Predictions of a model fitted to DFT (not simulated directly)

Calculations on a WC (10-11) [P-6m2]/YPd3 (111) [Pm-3m] stack with ML-r²SCAN+rVV10 yield a contact potential difference Φ(WC) − Φ(YPd3) of 0.1 eV.